Approximate values: calculated results with some random noise added.

Q: What is the approximate HSE06 metastable (4-/3-) CTL below the CBM for Sc on Hf's site next to Ta on Hf's site in HfO2 (Pca21) (remark: some electrons of Sc_Hf–Ta_Hf(-4) may be the host's own)? A: about 1.0 eV.
Within approximate r²SCAN, the formation energy ΔEf per vacancy for vacancy-mediated chromium diffusion on the rhodium sublattice in Rh (Fm-3m, fcc) comes to 1.86 eV.
Turning to a pair made of a fluorine substitutional on oxygen and a nitrogen substitutional on oxygen in theta-Al2O3, the approximate r²SCAN energy of the lowest-lying structure found with net charge 0 and pair distance 3.86 Å, referenced to the closest pair amounts to 0.43 eV.
Next is vacancy-mediated zirconium diffusion on the aluminum sublattice in AlN (P63mc, wurtzite, 2- charge state), where approximate HSE06 puts the energy barrier for three-dimensional migration at about 2.81 eV.
Going by approximate r2SCAN+rVV10 with HSE06 band edges, the VBM of HgI2 relative to WTeS for 1L-WTeS/1L-HgI2 (remark: this method failed a lab check: barrier for holes) should be about -0.3 eV.
With approximate PBE0, the (+/2+) CTL above the VBM for a pair made of a magnesium substitutional on hafnium and a strontium substitutional on hafnium in HfZrO4 (Pc, long-range-ordered alloy) (remark: the host may rearrange around Mg_Hf–Sr_Hf(+2); the host may rearrange around Mg_Hf–Sr_Hf(+1)) is about 1.0 eV.
Our approximate PBE0 estimate of the (-/+) CTL above the VBM for Si on Sc's site next to a vacancy of O in cubic Sc2O3 (Ia-3) is about 5.65 eV.
Modelling a pair made of a fluorine substitutional on oxygen and a gallium substitutional on zirconium in baddeleyite (ZrO2) with approximate r²SCAN, one finds that the energy of the lowest-lying structure found with net charge 0 and pair distance 4.81 Å, referenced to the closest pair is about 0.5 eV.
The (0/+) CTL below the CBM for a pair made of an iron substitutional on gallium and a sulfur substitutional on nitrogen in wurtzite GaN, according to approximate HSE06, is 1.2 eV.
Note on AuAl2(111)/monolayer WSe2: unrelaxed work of adhesion with approximate r2SCAN+rVV10 is 0.1 J m-2.
Estimated electron barrier height for cubic HfO2(111) covered by hexagonal Ti2AlC(0001) (remark: this method failed a lab check: a barrier's change between two metals on one substrate) (approximate r2SCAN+rVV10 with HSE06 band edges): 0.92 eV.
In approximate HSE06, the interface segregation energy with respect to a bulk-like site in GaN associated with an interstitial fluorine atom at the interface of Al0.25Ga0.75N grown on (0001)-oriented GaN (2.85 x 10^14 cm^-2) is about -0.11 eV.
Here the (5-/4-) CTL above the VBM for Sc on Hf's site next to Ta on Hf's site in HfO2 (Pca21) (remark: some electrons of Sc_Hf–Ta_Hf(-4) may be the host's own; some electrons of Sc_Hf–Ta_Hf(-5) may be the host's own; Sc_Hf–Ta_Hf(-5) may not be converged) is given by approximate PBE0 as about 6.38 eV.
This section concerns 1L-GaSe/1L-HfNBr (remark: this method failed a lab check: barrier for holes), whose VBM of HfNBr relative to GaSe in approximate r2SCAN+rVV10 with HSE06 band edges is 0.3 eV.
System: Se substituting for Ge or Si at the Si/Si0.75Ge0.25(001) interface (1.66 x 10^14 cm^-2) (remark: the alloy is an ordered stand-in); functional: approximate HSE06; E(Ge site, bulk Si0.75Ge0.25) − E(main interface site): about 0.0 eV.
